Machine-learning estimates, not calculations

surrogate r2SCAN run on ZnTe (F-43m), Ge migration by the vacancy mechanism, zinc-blende, on Zn's site, paired with a vacancy of Zn, charge 0 finished: hopping barrier for long-range diffusion = 1.69 eV
estimated r2SCAN run on AlAs (F-43m), carbon migration by the vacancy mechanism, zinc-blende, on As's site, paired with a vacancy of As, charge -2 finished: hopping barrier for long-range diffusion = 2.56 eV